Within ML-r²SCAN, the (010) surface of U$_{2}$Pd$_{3}$Ga$_{5}$ (Cmc2$_{1}$, no. 36) is found to have a γ$_{surf}$ of 1.25 J m⁻². Ba$_{5}$ZnHgSb$_{5}$F (Cmcm, no. 63) was studied in ML-r²SCAN+rVV10, where its shear modulus equals 22.0 GPa. LaScZr (I4/mmm, no. 139) was studied in ML-r²SCAN (remark: without LO-TO splitting), where its ω$_{max}$(Γ) equals 188 cm^-1. A neutral germanium vacancy in Co$_{5}$Ge$_{2}$ (Ibam, no. 72) (Ge-rich conditions) was studied in ML-r²SCAN, where its E$_{f}$ equals 1.47 eV. Within ML-r²SCAN, amorphous B-Zn-Al-O (cation ratio B:Zn:Al = 54:24:22) (remark: a learned potential made the glass) is found to have a static k value of 6.59. Y$_{3}$PdPt (P$\bar{1}$, no. 2) was studied in ML-r²SCAN, where its formation energy per atom equals -0.90 eV per atom. KTaO3/LaGa0.5Sc0.5O3 on Ba0.5Pb0.5TiO3(001) was studied in an ML model of a dielectric-dependent hybrid with spin–orbit coupling (remark: this method failed a lab check), where its valence-band edge of KTaO$_{3}$ above that of LaGa$_{0.5}$Sc$_{0.5}$O$_{3}$ equals -0.11 eV. Within ML-r²SCAN, the (101) surface of ScZr$_{2}$N$_{2}$ (Immm, no. 71) is found to have a work function φ of 3.13 eV. Ta$_{2}$MoO$_{7}$ (P2$_{1}$/c, no. 14) was studied in ML-HSE, where its estimated band-gap energy equals 1.00 eV. Within ML-r²SCAN+rVV10 with HSE06 band edges, rhombohedral LaCuO$_{2}$ (01$\bar{1}$2) on a β-SiB$_{3}$ (010) substrate, fit 2 is found to have a valence-band edge of LaCuO$_{2}$ above that of SiB$_{3}$ of -1.10 eV. a stack with a mixed oxide of promethium (75%) and thorium (25%) between amorphous SiO$_{2}$ and amorphous HfO$_{2}$ was studied in ML-r²SCAN (remark: a learned potential made the glass; this method failed a lab check; the HfO2 is largely crystalline), where its threshold voltage shift equals -0.496 V. The (10$\bar{1}$0) surface of Ir$_{5}$Pt (P$\bar{6}$2m, no. 189) was studied in ML-r²SCAN, where its work function φ equals 5.40 eV. The (102) surface of InAl$_{3}$As$_{4}$ (I$\bar{4}$2m, no. 121) was studied in ML-r²SCAN+rVV10, where its γ$_{surf}$ equals 0.89 J m⁻². Within ML-r²SCAN+U, the (100) surface of La$_{2}$HfO$_{5}$ (P$\bar{1}$, no. 2) is found to have a valence band maximum below the vacuum level of 5.24 eV. BaSrMgSi$_{2}$O$_{7}$ (P2$_{1}$, no. 4) was studied in ML-HSE, where its ion-clamped dielectric constant equals 2.70. La$_{5}$SbTe$_{5}$ (C2/m, no. 12) was studied in ML-r²SCAN+rVV10, where its compression modulus equals 48.0 GPa. Within ML-HSE, CuMg$_{30}$CoO$_{32}$ (P4/mmm, no. 123) is found to have an estimated band-gap energy of 2.80 eV. Ra2TmInSe5 (Cmc21) was studied in ML-r²SCAN+rVV10 and HSE06, where its ion-clamped dielectric constant equals 5.86. Within ML-HSE06, on the structure from r²SCANh, Mg$_{6}$UWN$_{8}$ (Pnma, no. 62) is found to have an ε$_{∞}$ (HSE06) of 5.19. Within ML-r²SCAN, LiCu$_{7}$Ir$_{8}$Ca$_{48}$ (P1, no. 1) is found to have a compression modulus of 25.8 GPa. Within ML-r²SCAN, the (110) surface of Hf$_{3}$PbO$_{8}$ (P$\bar{1}$, no. 2) is found to have a valence band maximum below the vacuum level of 6.68 eV. BaZr$_{4}$S$_{8}$ (R$\bar{3}$m, no. 166) was studied in ML-r²SCAN+rVV10, where its compression modulus equals 42.9 GPa. Within ML-r²SCAN+rVV10, CsAg$_{2}$PS$_{4}$ (I$\bar{4}$2m, no. 121) is found to have a hole effective mass m$_{h}$* of 0.79 m0. Within ML-HSE, Zn$_{3}$BeB$_{6}$O$_{13}$ (R3m, no. 160) is found to have an estimated band-gap energy of 6.38 eV.